Calculated results with some random noise added

crystal; space group; case; functional; remark; result
monoclinic ZrO2; P21/c; C at a site normally held by O next to Ge occupying one Zr site; approximate HSE06; -; thermodynamic charge transition level (+2/-2) from the valence band 3.21 eV
β-Ga2O3; -; Ge occupying one Ga site and Sn at a site normally held by Ga side by side; approximate HSE06; at or just beyond a band edge in HSE06; ε(+2/0) above the valence band maximum 4.43 eV
wurtzite GaN; -; Cd at a site normally held by Ga immediately neighbouring the P-on-N substitution; approximate HSE06; "Cd_Ga–P_N(+5) can rearrange into a lower defect; Cd_Ga–P_N(+5) may not be converged; Cd_Ga–P_N(+4) can rearrange into a lower defect; Cd_Ga–P_N(+4) may not be converged; Cd_Ga–P_N can rearrange into a lower defect"; thermodynamic +5/+4 level above the valence band 0 eV
tetragonal SrTiO3; -; vacancy of O next to a vacancy of Ti; approximate HSE06; "sensitive to the host's soft mode; the perfect host can distort, which the reference lacks; the host may rearrange around v_O–v_Ti(+1)"; ε(+1/-2) referenced to the valence band edge 1.11 eV
α-Al2O3; -; Ge on Al's site next to Y on Al's site; approximate HSE06; "Ge_Al–Y_Al(-3) may not be converged; some electrons of Ge_Al–Y_Al(-3) may be the host's own"; ε(-1/-3) above the valence band maximum 7.04 eV
zinc-blende ZnSe; -; Cl_Se-V_Se pair; approximate HSE06; the host may rearrange around Cl_Se–v_Se(+1); transition level above valence band (+3/+1) 0.92 eV
monoclinic HfO2; -; Mg_Hf-Sc_Hf complex; approximate HSE06; -; transition level above valence band (-1/-3) 1.99 eV
bixbyite Sc2O3; -; Si_Sc-V_Sc complex; approximate HSE06; "the host may rearrange around Si_Sc–v_Sc(+3); the host may rearrange around Si_Sc–v_Sc(+2)"; +3/+2 charge-state transition energy above the VBM 0.75 eV
diamond-cubic Ge; -; Si on Ge's site next to a vacancy of Ge; approximate HSE06; -; thermodynamic 0/-1 level above the valence band -0.22 eV
hexagonal La2O3; -; C atom occupying an O site; approximate HSE06; -; 0/-1 charge-state transition energy above the VBM 2.94 eV
diamond cubic Si; Fd-3m; substitutional Pd on the Si sublattice; approximate HSE06; -; transition level for +1/0 relative to the VBM 0.57 eV
HfZrO4; Pc; W on Hf's site next to Y on Zr's site, an ordered alloy; approximate HSE06; -; transition level above valence band (-1/-2) 5.19 eV